Source of all values: a machine-learned model estimating the named method's output, not calculations or measurements. Some random noise has been added.

Evaluating the pairing energy (neutral pair from neutral constituents, positive = bound) for a pair made of interstitial N and Cd at the Ge position in zincblende SiGe (#216, modeled as an ordered alloy) with ML-predicted HSE06 gives 1.9 eV.
Q: What is the ML-predicted r2SCAN best-site segregation energy (interface minus semiconductor interior) for a single Ti interstitial at the interface of Li on SiGe(001) (remark: an idealized interface)? A: -0.6 eV.
Going by ML-predicted HSE06, the binding energy (positive if they attract) (between neutral defects) for a missing S atom adjacent to Hf on the Zn site in zincblende zinc sulfide (F-43m) should be 1.50 eV.
For reference, the ML-predicted r2SCAN interfacial work of separation (both surfaces relaxed, impurity retained by the one that binds it more strongly) for HfC(001) (rock salt structure) coated with TiN(001), with 7.0e14 atoms/cm² of O at the boundary (remark: not checked against measurements) is 0.85 J/m².
